# Values estimated by a neural network (not simulated directly)

ML-r²SCAN on a learned potential's paths run on CuAlSe2 [I-42d], migration of the Cu interstitial, ion charge: 1, path: the easiest finished: migration barrier = 0.07 eV
ML-r2SCAN run on W, isolated As impurity finished: heat of solution from its element = 1.93 eV
ML-r²SCAN+rVV10 run on Yb3Tl3W2Br15 [P6_3/mmc], T = 300 K finished: isotopically pure lattice thermal conductivity = 0.33 W/(m K)
ML-HSE06 run on W7MoS16 [P-6m2], S-on-Mo antisite defect (remark: further charges may be stable) finished: transition level above valence band (0/-1) = 0.91 eV
an ML model of a learned potential run on GaSiTeSe glass (atomic ratio Ga:Si:Te:Se = 23:7:56:14) finished: density = 4.92 g/cm³
ML-r²SCAN with HSE06's shift run on amorphous Mo78P15La7 oxide (remark: a learned potential made the glass; this method failed a lab check) finished: predicted Tauc gap = 4.00 eV
ML-r2SCAN run on non-crystalline CaZrTi (atomic ratio Ca:Zr:Ti = 46:37:17) (remark: a learned potential made the glass) finished: density = 3.21 g/cm³
ML-r²SCAN+rVV10 with HSE06 band edges run on c-BN (110)/NiTi2O5 (001) [Cmcm], lattice match 3 finished: valence offset (film less substrate) = 0.81 eV
ML-r2SCAN run on Hf3Cu2Sn [P4/nmm], Cu and Hf on each other's sites, charge: 0 finished: energy to exchange two nearby atoms = 1.51 eV
ML-r²SCAN+rVV10 run on HfAsSbTe glass (atomic ratio Hf:As:Sb:Te = 49:29:5:17) (remark: a learned potential made the glass) finished: Young's modulus = 76 GPa
ML-r²SCAN with HSE06 band edges run on Co2Si on top of Si (111), with P segregated at the interface (remark: this method failed a lab check) finished: electron barrier = 0.43 eV
ML-HSE06 run on Hf4Ni4Ga2SbAs [C2] finished: predicted band gap = 0.62 eV
ML-r2SCAN run on Na2SrZnF6 [P-1] finished: electronic permittivity by r2SCAN = 2.04
ML-DD-r²SCANH with spin-orbit coupling run on Ba2GaNbO6 [C2] finished: predicted band gap = 5.36 eV
ML-r2SCAN run on VIr on top of AlGaN2 (0001) finished: interface energy = 1.09 J/m²
ML-DD-r²SCANH with spin-orbit coupling run on Zn4HfS6 [P2/m] finished: predicted band gap = 2.23 eV